Every entry in this file is a machine-learned estimate of what the listed functional would return, not a calculated or measured result. Some random noise has been added.

With ML-estimated HSE, the association energy (> 0 is attractive) for neutral defects for As on Ge's site next to Y on Ge's site in diamond-cubic Ge (Fd-3m) is 1.8 eV.
Going by ML-estimated HSE, the pairing energy for neutral pair from neutral constituents (isolated defects minus complex) for Ca at the Si position paired with O at the Ge position in zinc-blende Si₀.₅Ge₀.₅ (No. 216, ordered alloy phase) should be 3.41 eV.
For a system consisting of the Mg-Zr pair (Mg(Ge)–Zrᵢ) in diamond-cubic germanium, the ML-estimated HSE binding energy of the complex for neutral pair from neutral constituents (> 0 is attractive) is 1.7 eV.
Evaluating the binding energy (positive if they attract) (between neutral defects) for the Nb_Si-N_i complex in zinc-blende Si0.5Ge0.5 (ordered arrangement of the alloy atoms) with ML-estimated HSE gives 2.4 eV.
According to ML-estimated HSE, the association energy for neutral defects (energy cost of separating the pair) for the Fe<sub>Si</sub>-Ni<sub>i</sub> associate in Si equals 1.9 eV.
ML-estimated HSE puts the binding energy (positive if they attract) (between neutral defects) for a vacancy of Ge next to interstitial Co in zinc-blende SiGe (F-43m, an ordered alloy) at 3.5 eV.
We report the ML-estimated HSE E_b (neutral pair from neutral constituents, positive means attraction) for the (Mn_Ge–Pt_Ge) defect complex in zinc-blende SiGe (modeled as an ordered alloy) as about 0.2 eV.
The table lists the ML-estimated HSE trapping energy (energy released when the neutral cluster binds one more neutral interstitial) for an extra zirconium atom between lattice sites trapped by a dopant-vacancy complex of composition C4V in α-Ge as about 5.7 eV.
